Neural-network predictions for known or invented materials:

Task: estimate the ML-r²SCAN result for C2H6Rb3O8P (No. 2).
Answer: r2SCAN band gap without spin-orbit coupling 5.44 eV

Q: What does ML-r²SCAN give for Al2Cu2MgSr (No. 164)?
A: The wavelength at the reflectance minimum is 541 nm.

Task: estimate the ML-r2SCAN+rVV10 result for SnSr3I2 (No. 70).
Answer: energy separation to the next conduction band 0.13 eV

Q: What does ML-r²SCAN give for Cd4Ge3BS3O2 (No. 123)?
A: The density ρ is 5.17 g/cm^3.

Task: estimate the ML-r2SCAN+rVV10 shifted to the HSE06 gap result for Ca3AsP (No. 14).
Answer: coefficient of direct absorption for 589 nm light 4.2 per μm

Task: estimate the ML-r2SCAN with HSE06's shift result for Ti-Ta-Ge-Nb-O glass (cation ratio Ti:Ta:Ge:Nb = 40:25:23:12) (remark: a learned potential made the glass; this method failed a lab check).
Answer: refractive index at a wavelength of 633 nm 2.112

Q: What does ML-r2SCAN+rVV10 and r2SCAN give for Co2Al3La3Se2S9 (No. 2)?
A: The sum of infrared (IR) band intensities is 7475 km/mol.

Q: What does ML-r²SCAN give for Al2KNS2 (No. 139)?
A: The estimated lowest direct bandgap is 3.44 eV.

Task: estimate the ML-r²SCAN result for SnCuRh (No. 129).
Answer: imaginary dielectric function ε_2(633 nm) 18.3

Task: estimate the ML-r²SCAN result for MgNb14Ti (No. 65).
Answer: hyperbolic bandwidth 0.000 eV

Task: estimate the ML-r²SCAN result for ZnPt2Pd9 (No. 123).
Answer: interband ε_2 at 1 eV 50.5

Task: estimate the ML-r2SCAN + spin-orbit coupling result for Mn5(AsO4)3Cl (P63/m).
Answer: spin-orbit-induced spin splitting in the valence band 0.00 meV